Machine-learning estimates, not calculations

When Sr(111) on a Si-terminated RuSi(111) (caesium chloride type) substrate is calculated with ML-r2SCAN+rVV10 (remark: this method has passed no lab check, and failed one on pairs that react), the work of interfacial separation per unit area is 2.65 J m⁻².
When the KNbO3(100) (Amm2)/PrOCl(001) (P4/nmm) interface is calculated with ML-r2SCAN+rVV10, the interface separation energy is 0.33 J m⁻².
We ran ML-r2SCAN+rVV10 on Pm-3n W(100) on Pnma SrNbO3(010) and found that its interface separation energy is 3.14 J m⁻².
We ran ML-r2SCAN+rVV10 on the MoB2(10-14) (R-3m)/K3Sb(0001) (P63/mmc) interface (remark: this method failed a lab check: work of separation) and found that its interface separation energy is 0.86 J m⁻².
When the SrTl(110) (Pm-3m)/Sr3As4(010) (Fdd2) interface is calculated with ML-r2SCAN+rVV10 (remark: this method failed a lab check: work of separation), the interface separation energy is 0.99 J m⁻².
When the Ir(100) (Fm-3m)/PtSn(10-11) (P63/mmc) interface is calculated with ML-r2SCAN+rVV10, the interface separation energy is 3.71 J m⁻².
We ran ML-r2SCAN+rVV10 on the Nb3Au(100) (Pm-3n)/Ir(111) (Fm-3m) interface and found that its interface separation energy is 5.16 J m⁻².
When the MgGeP2(100) (I-42d)/Rb3AuO(100) (Pm-3m) interface is calculated with ML-r2SCAN+rVV10, the interface separation energy is 1.5 J m⁻².
We ran ML-r2SCAN+rVV10 on NiAl(110) on LaPO4(010) (monazite structure) (remark: this method failed a lab check: a work of adhesion's change between two substrates) and found that its work of interfacial separation per unit area is 0.51 J m⁻².
When P63/mmc K3P(10-10) on Pnnm RuP2(010) is calculated with ML-r2SCAN+rVV10, the interface separation energy is 0.75 J m⁻².
We ran ML-r2SCAN+rVV10 on Im-3m Mo(110) on Fd-3m TiW(111) [bcc (111)] and found that its interface separation energy is 4.77 J m⁻².
We ran ML-r2SCAN+rVV10 on Pt(001) on KCl(001) (rock salt structure) (remark: this method failed a lab check: a work of adhesion's change between two substrates) and found that its work of interfacial separation per unit area is 0.54 J m⁻².
We ran ML-r2SCAN+rVV10 on the LiTl(100) (Pm-3m)/Pt(100) (Fm-3m) interface and found that its interface separation energy is 3.54 J m⁻².
When the AuSn(10-11) (P63/mmc)/CsH(100) (Fm-3m) interface is calculated with ML-r2SCAN+rVV10 (remark: this method failed a lab check: work of separation), the interface separation energy is 0.87 J m⁻².
When I4/mmm TaNi2(001) on P-3m1 MgCl2(0001) is calculated with ML-r2SCAN+rVV10 (remark: this method failed a lab check: work of separation), the interface separation energy is 0.4 J m⁻².
When Be(0001) on a HfSi(210) (FeB type) substrate is calculated with ML-r2SCAN+rVV10 (remark: this method has passed no lab check, and failed one on pairs that react), the work of interfacial separation per unit area is 2.8 J m⁻².
We ran ML-r2SCAN+rVV10 on the NbAu2(10-10) (P6/mmm)/TiO2(110) (P42/mnm) interface (remark: this method failed a lab check: work of separation) and found that its interface separation energy is 2.48 J m⁻².
We ran ML-r2SCAN+rVV10 on the SrAg5(10-10) (P6/mmm)/Ge2As2Te5(0001) (P-3m1) interface (remark: this method failed a lab check: work of separation) and found that its interface separation energy is 1.18 J m⁻².
When the Al(100) (Fm-3m)/TbAs(100) (Fm-3m) interface is calculated with ML-r2SCAN+rVV10, the interface separation energy is 1.37 J m⁻².
When the Ge(110) (Fd-3m)/MgMoN2(10-12) (P63/mmc) interface is calculated with ML-r2SCAN+rVV10, the interface separation energy is 1.7 J m⁻².
When P-6m2 NbN(10-11) on Fm-3m GeTe(100) is calculated with ML-r2SCAN+rVV10 (remark: this method failed a lab check: work of separation), the interface separation energy is 2.46 J m⁻².
When the Rb2Se3(110) (Cmc21)/KPrTe2(0001) (R-3m) interface is calculated with ML-r2SCAN+rVV10, the interface separation energy is 0.42 J m⁻².
We ran ML-r2SCAN+rVV10 on the CeO2(111) (Fm-3m)/WS2(0001) (P63/mmc) interface and found that its interface separation energy is 0.37 J m⁻².
We ran ML-r2SCAN+rVV10 on the Sc3InN(110) (Pm-3m)/LaAlO3(10-14) (R-3c) interface (remark: this method failed a lab check: work of separation) and found that its interface separation energy is 1.64 J m⁻².